Estimates, from a fitted model

ML-estimated volume per atom [Å³/atom]:
Li1.75Na0.25Mn3ZnO8, 9.99
SmEu2ClO4, 16.38
ScNi4Si, 12.66
LiInAg, 18.64
AsNi3, 11.69
K3ErP2O8, 14.62
YbAlGe4, 19.78
Mn5P2Pb3O16, 12.47